Estimates from a network trained on simulations for real and hypothetical materials (not first-principles results):

According to ML-DFT-r2SCAN, LaYTaIr2 (I-4m2, no. 119) has an elastic tensor component C66 of 46.0 GPa.
According to ML-r2SCAN+rVV10, Cs7Al2Sn5 (P21/c, no. 14) has an elastic tensor component C66 of 6.9 GPa.
At the ML-DFT-r2SCAN level, La3Ga2Si2 (Immm) shows an elastic tensor component C66 of 59.7 GPa.
At the ML-r2SCAN+rVV10 level, LaTiSbS6 (P21/c) shows an elastic tensor component C66 of 21.5 GPa.
At the ML-DFT-r2SCAN level, ScVCo4 (P4/mmm, no. 123) shows an elastic tensor component C66 of 95.7 GPa.
According to ML-DFT-r2SCAN, CaAl28Zn7In35 (Cm, no. 8) has an elastic tensor component C66 of 18.0 GPa.
At the ML-r2SCAN+rVV10 level, Fr3TlCl6 (P21/c, no. 14) shows an elastic tensor component C66 of 7.9 GPa.
At the ML-DFT-r2SCAN level, Ti2Co2IrPtNi2 (P-4m2, no. 115) shows an elastic tensor component C66 of 101.0 GPa.